{"formula": "orthorhombic Rh5Co4Zr", "sg": "#47", "xc": "ML-r²SCAN", "visible transmittance T_vis at a film thickness of 10 nm [%]": 15.0}
{"formula": "rhombohedral Ca3RhBi3", "sg": "#166", "xc": "ML-r²SCAN", "volume [Å³/atom]": 29.5}